Estimated by a model fitted to DFT

Calculations on a nearest-neighbor pair of a Ti_Ga substitution and Mo at a Ga site in β-Ga2O3 with estimated HSE06 (remark: shallow levels aren't counted) yield a E(+2/+1) − E_VBM of 2.76 eV.